In0.375Al0.625As0.5625Sb0.4375/AlAs0.25Sb0.75 on InAs0.625P0.375(001) by ML-HSE06 + spin-orbit coupling (remark: this method failed a lab check) → hole barrier from the first layer into the second layer 0.0 eV